1. CaS(100) [Fm-3m]/YN(100) [Fm-3m]: ML-r2SCAN+rVV10 with HSE06 band edges valence offset (film less substrate) -1.35 eV
2. SnRbI2F (P21/m): ML-r2SCAN+rVV10 electron effective mass 0.51 m_e
3. Ga2Si2Te (101) surface (I41/amd): ML-r2SCAN+rVV10 surface energy 0.91 J/m2
4. Au2PdBa (R-3m), neutral vacancy on the Ba sublattice, Ba-rich: ML-r²SCAN formation energy 3.44 eV
5. Co3Pb/amorphous ZrO2 stack: ML-r²SCAN (remark: a learned potential made the glass) unrelaxed work of separation 0.21 J/m²
6. Si–Al–La–O glass (20.1 at.% Si, 12.2 at.% Al, 3.6 at.% La and 64 at.% O): ML-r²SCAN (remark: a learned potential made the glass) formation energy -3.06 eV/atom
7. Al2InAs3 (Cc), substitutional O on the Al site, in the growth that favours it most: ML-r2SCAN+rVV10 with HSE06 band edges (remark: further charges may be stable) formation energy with Fermi level in mid gap 3.56 eV
8. Sn–Bi–Zr–O glass (16.5 at.% Sn, 10.2 at.% Bi, 8.4 at.% Zr and 65 at.% O): ML-r2SCAN+rVV10 (remark: a learned potential made the glass) formation energy -2.20 eV/atom
9. CdGaAlS4 (I-4): ML-r²SCAN static dielectric constant 8.1
10. Sn–Si–Ga–O glass (20.2 at.% Sn, 8.9 at.% Si, 5.1 at.% Ga and 65.8 at.% O): ML-r2SCAN+rVV10 (remark: a learned potential made the glass) density 5.23 g/cm³
11. Hg3Mg4Ge2O9 (Fd-3m), substitutional P on the Ge site, in the growth that favours it most: ML-r2SCAN with HSE06 band edges (remark: further charges may be stable) formation energy with Fermi level in mid gap 0.51 eV
12. Au3Mo2GaCr2Hf4 (R3m): ML-r²SCAN plasma frequency 2.19 eV